## bilayer Hf2PS2
ML-r2SCAN+rVV10 results
remark: this method failed a lab check
W_sep: 0.32 J/m²

## C28H34 (P-1)
ML-r2SCAN+rVV10 results
hole effective mass: 5 m_0

## Cd3ZnTe4 (I-42m), native cadmium interstitial (Cd_{i}), in the growth environment that most promotes this defect
ML-r2SCAN+rVV10 with HSE06 band edges results
remark: further charges may be stable
formation energy (EF = Eg/2): 1.4 eV

## AgPrO2 (R3m)
ML-r2SCAN results
hole effective mass: 2.5 m_0

## Ba7Y2O10 (P-42_1m), (101) slab, from the bulk band edges
ML-r2SCAN+rVV10 results
VBM depth below vacuum: 3.7 eV

## Sr2AgPb2 (Cmmm)
ML-r2SCAN results
enthalpy of formation: -0.5 eV atom⁻¹

## monolayer arsenene on HfTe2
ML-r2SCAN+rVV10 with HSE06 band edges results
remark: this method failed a lab check
Schottky barrier height for electrons: 1.3 eV

## Si0.6875Ge0.3125/Si0.65625Ge0.34375 on Si0.75Ge0.25(001)
ML-HSE06 with spin–orbit coupling results
remark: this method failed a lab check
valence band step from Si0.65625Ge0.34375 to Si0.6875Ge0.3125: 0.0 eV

## Ti(0001) [P6_3/mmc] contact on La2SiO5(010) [P2_1/c]
ML-r2SCAN+rVV10 with HSE06 band edges results
remark: this method failed a lab check
Schottky barrier height for electrons: 1.6 eV

## LaPdS (P213), (100) surface
an ML model of the study of adsorption in HSE06+D4 (starting from r2SCAN's structures) results
E_ads(S) from HSE06+D4: -1.9 eV

## Fd-3m Bi2Ru2O7(111) on P63mc ZnO(10-10)
ML-r2SCAN+rVV10 with HSE06 band edges results
remark: this method failed a lab check
Schottky barrier height for electrons: 0.2 eV

## Eu3PtAs3 (C2/m), (001) surface
an ML model of the study of adsorption in HSE06 (starting from r2SCAN's structures) results
DFT-HSE06 adsorption energy of atomic oxygen: 0.0 eV